According to ML-r2SCAN+rVV10, the YGe(001)/LaYO₃(001) interface (remark: this method failed a lab check) has a work of separation W_sep of 1.53 J m-2.
According to ML-r2SCAN+rVV10, the SrMoO₄(001)/Na₃PaF₈(001) interface (remark: this method failed a lab check) has a work of separation W_sep of 0.64 J m-2.
According to ML-r2SCAN+rVV10, Fm-3m Au(111) on Pm-3m YbIn(110) (remark: this method failed a lab check) has a work of separation W_sep of 2.52 J m-2.
At the ML-r2SCAN+rVV10 level, Pbam PbZrO3(001) on Pm-3m KMnF3(100) (remark: this method failed a lab check) shows a work of separation W_sep of 1.76 J m-2.
At the ML-r2SCAN+rVV10 level, the ZrAl₃(101)/cubic CuI(110) interface (remark: this method failed a lab check) shows a work of separation W_sep of 1.25 J m-2.
At the ML-r2SCAN+rVV10 level, the RuAs₂(010)/Li₃As(0001) interface (remark: this method failed a lab check) shows a work of separation W_sep of 0.83 J m-2.
At the ML-r2SCAN+rVV10 level, the rhombohedral Al₂O₃(0001)/K₃As(0001) interface (remark: this method failed a lab check) shows a work of separation W_sep of 1.40 J m-2.
At the ML-r2SCAN+rVV10 level, the MgI₂(0001)/Si(110) interface (remark: this method failed a lab check) shows a work of separation W_sep of 0.20 J m-2.
At the ML-r2SCAN+rVV10 level, Pm-3m LaB6(111) on Pm-3m KTaO3(100) (remark: this method failed a lab check) shows a work of separation W_sep of 0.61 J m-2.
At the ML-r2SCAN+rVV10 level, the Xe(100)/BaNb₂O₆(021) interface (remark: this method failed a lab check) shows a work of separation W_sep of 0.15 J m-2.
At the ML-r2SCAN+rVV10 level, the Sm₂O₂Te(101)/SnO₂(100) interface (remark: this method failed a lab check) shows a work of separation W_sep of 0.87 J m-2.
At the ML-r2SCAN+rVV10 level, the Zn₃P₂(100)/Pb₂ZrTiO₆(110) [perovskite (100)] interface (remark: this method failed a lab check) shows a work of separation W_sep of 0.88 J m-2.
At the ML-r2SCAN+rVV10 level, the RbHoO₂(0001)/CsAu(110) interface (remark: this method failed a lab check) shows a work of separation W_sep of 0.27 J m-2.
At the ML-r2SCAN+rVV10 level, the PtO₂(100)/LuN(100) interface (remark: this method failed a lab check) shows a work of separation W_sep of 1.96 J m-2.
At the ML-r2SCAN+rVV10 level, the Zr(10-10)/SiSe₂(110) interface (remark: this method failed a lab check) shows a work of separation W_sep of 2.24 J m-2.
According to ML-r2SCAN+rVV10, the cubic CdSe(110)/V₂O₅(001) interface (remark: this method failed a lab check) has a work of separation W_sep of 0.27 J m-2.